This document contains no calculations or measurements, only machine-learned estimates of what each named method would give. Some random noise has been added.

Within the ML-estimated r2SCAN approximation, the work of separation after relaxation for a film of W(110) on Ta$_2$C(01$\bar{1}$1) (anti-CdI2 structure) with 1/3 ML of Ti at the interface (remark: not checked against measurements) takes the value 3.2 J m-2.
For SrMoO$_3$(110) (cubic perovskite structure) covered first with 7.2 atoms/nm² of C and then with In(101) (remark: not checked against measurements), the relaxed separation work (lower of the values for leaving the impurity on the film or on the substrate) at the ML-estimated r2SCAN level of theory is 0.46 J m-2.
According to ML-estimated r²SCAN+rVV10, the impurity-modified work of separation for the Ru(0001)-on-HfO$_2$($\bar{1}$11) (baddeleyite structure) interface carrying 6.9 atoms/nm² of B (remark: this method failed a lab check: a work of adhesion's change between two substrates) equals 2.0 J m-2.
[ML-estimated r²SCAN+rVV10] The film-substrate work of separation (including relaxation, with the impurity remaining on the surface where it is more stable) for a film of TiN(001) on B-terminated MgB$_2$(0001) (aluminium diboride structure) with F impurities at 6.1e14 cm⁻² at the interface (remark: this method has passed no lab check, and failed one on pairs that react) is 0.57 J m-2.
For a system consisting of the interface between Zn(0001) and LaScO$_3$(100) (orthorhombic perovskite structure) containing 7.3 atoms of B per square nanometre (remark: not checked against measurements), the ML-estimated r2SCAN interfacial work of separation (both surfaces relaxed, impurity retained by the one that binds it more strongly) is 0.4 J m-2.
The ML-estimated r2SCAN functional places the relaxed work of separation (cost per unit area of detaching the film, with the impurity on the more favourable face) for the interface between Ta(110) and NaCl(001) (rock salt structure) containing an amount of Cl equivalent to 0.45 ML (remark: not checked against measurements) at 0.1 J m-2.
The value we adopt for the ML-estimated r²SCAN+rVV10 work of separation of the Au(111)/WB(112) (α-MoB structure) boundary decorated with an amount of F equivalent to 1/3 ML (remark: this method has passed no lab check, and failed one on pairs that react) is about 1.1 J m-2.
The ML-estimated r²SCAN+rVV10 functional places the work of separation (relaxed separated slabs minus the joined interface, per unit area, with the impurity on its preferred side) for the Au(111)/WO$_3$(001) (monoclinic tungsten trioxide structure) stack with F at a dose of 8.3e14 cm^-2 between the layers (remark: this method failed a lab check: a work of adhesion's change between two substrates) at 0.7 J m-2.
Q: What is the ML-estimated r2SCAN relaxed film-substrate work of separation for Cu(001) deposited over O at a coverage of 1/3 ML on ZnO(10$\bar{1}$0) (wurtzite structure) (remark: not checked against measurements)? A: 0.98 J m-2.
The relaxed film-substrate work of separation that ML-estimated r²SCAN+rVV10 assigns to HfSiO$_4$(101) (zircon structure) covered first with 1.1e15 H atoms per square centimetre and then with Nb(110) (remark: this method failed a lab check: a work of adhesion's change between two substrates) is about 1.23 J m-2.
This section concerns the CuZn(110)/Mg-terminated KMgF$_3$(001) (cubic perovskite structure) stack with an amount of C equivalent to 0.12 ML between the layers (remark: this method failed a lab check: a work of adhesion's change between two substrates), whose relaxed work of separation in ML-estimated r²SCAN+rVV10 is about 0.5 J m-2.
This section concerns the Bi(0001)/Ti$_2$N(111) (anti-rutile structure) interface with Mg at a dose of 5.5e14 cm^-2 (remark: not checked against measurements), whose relaxed adhesion energy (work per area to split the interface, minimized over which surface keeps the impurity) in ML-estimated r2SCAN is about 1.4 J m-2.
For the relaxed adhesion energy (work per area to split the interface, minimized over which surface keeps the impurity) for an overlayer of Hf(0001) on ZrO$_2$(210) (polar orthorhombic hafnia structure) with 3.4e14 O atoms per square centimetre at the buried interface (remark: not checked against measurements), the ML-estimated r2SCAN value is 1.7 J m-2.
Within ML-estimated r2SCAN, the interfacial work of separation (both surfaces relaxed, impurity retained by the one that binds it more strongly) for the Os(0001)/Nb$_2$O$_5$(111) (B-type pentoxide structure) interface with B at a dose of 7.9e14 cm^-2 (remark: not checked against measurements) comes to 1.8 J m-2.
Note that the ML-estimated r²SCAN+rVV10 film-substrate work of separation (including relaxation, with the impurity remaining on the surface where it is more stable) for Sc$_2$O$_3$(110) (bixbyite structure) coated with Ca(111), with an amount of B equivalent to 1.55 ML at the boundary (remark: this method failed a lab check: a work of adhesion's change between two substrates) is 1.2 J m-2.
